{"compound": "MgS0.375Te0.625/GaP0.3125Sb0.6875 interface, pseudomorphic on GaSb(001)", "method": "ML-HSE06 + SOC", "remark": "this method failed a lab check", "valence band offset of MgS0.375Te0.625 with respect to GaP0.3125Sb0.6875 [eV]": -1.43}
{"compound": "Si/Si0.875Ge0.125 interface, pseudomorphic on InP(001)", "method": "ML-HSE06 + SOC", "remark": "this method failed a lab check", "valence band offset of Si with respect to Si0.875Ge0.125 [eV]": -0.06}
{"compound": "MgS0.375Te0.625/In0.75Al0.25As on InP(001)", "method": "ML-HSE06 + SOC", "remark": "this method failed a lab check", "valence band offset of MgS0.375Te0.625 with respect to In0.75Al0.25As [eV]": -0.62}
{"compound": "In0.9375Ga0.0625P/AlAs interface, pseudomorphic on In0.5Ga0.5As(001)", "method": "ML-HSE06 + SOC", "remark": "this method failed a lab check", "valence band offset of In0.9375Ga0.0625P with respect to AlAs [eV]": -0.04}
{"compound": "MgS/In0.0625Al0.9375P interface, pseudomorphic on GaAs(001)", "method": "ML-HSE06 + SOC", "remark": "this method failed a lab check", "valence band offset of MgS with respect to In0.0625Al0.9375P [eV]": -1.84}
{"compound": "CdSe/MgSe0.3125Te0.6875 on MgTe(001)", "method": "ML-HSE06 + SOC", "remark": "this method failed a lab check", "valence band offset of CdSe with respect to MgSe0.3125Te0.6875 [eV]": 0.15}
{"compound": "Mg0.3125Zn0.6875O/GaN interface, pseudomorphic on Al0.0625Ga0.9375N(0001)", "method": "ML-HSE06 + SOC", "remark": "this method failed a lab check", "valence band offset of Mg0.3125Zn0.6875O with respect to GaN [eV]": -0.20}
{"compound": "In0.25Ga0.75As/In0.5625Al0.4375P interface, pseudomorphic on In0.9375Al0.0625P(001)", "method": "ML-HSE06 + SOC", "remark": "this method failed a lab check", "valence band offset of In0.25Ga0.75As with respect to In0.5625Al0.4375P [eV]": 0.62}